Machine-learning estimates for materials that may not exist

Formula; Symmetry; Case; Functional; Remark; Result
MoAg2Br6; R-3; -; ML-r2SCAN+rVV10; -; speed of sound (transverse waves) 1.134 km s⁻¹
BeCaTe2; I-42d; -; ML-r2SCAN+rVV10; -; universal anisotropy index A^U 3.2
GaK4Te11; R3c; at 300 kelvin; ML-r2SCAN+rVV10; -; phonon thermal conductivity parallel to c 0.41 W/(m·K)
BaZrIr; P4/nmm; -; ML-DFT (r2SCAN); -; L* 69.8
ZnSr4Ge3; Pmm2; -; ML-DFT (r2SCAN); -; universal anisotropy index A^U 0.253
PdHg2Rb2Br8; C2/m; -; ML-hybrid DFT (HSE06); -; refractive index anisotropy (Δn) 0.247
NbIrAs4; Amm2; -; ML-DFT (r2SCAN); -; universal anisotropy index A^U 0.32
Y12P7Pt7Rh3; R3m; -; ML-DFT (r2SCAN); -; mean imaginary dielectric constant ε₂ due to interband transitions at wavelengths of 800 to 2500 nm 21.3
PdFr2S2; Immm; -; ML-r2SCAN+rVV10; -; ΔH_f (incl. SOC) -1.05 eV per atom
Ir5Sn4Zr; P4/mmm; -; ML-DFT (r2SCAN); -; imaginary relative permittivity (2nk) at 633 nm 18.0
Cu2SiTe3; Cc; H interstitial; ML-hybrid DFT (HSE06); further charges may be stable; transition level ε(0/-) measured down from the CBM 0.74 eV
Ru3Ba3Si; Imm2; -; ML-DFT (r2SCAN); -; stiffness matrix element C13 29 GPa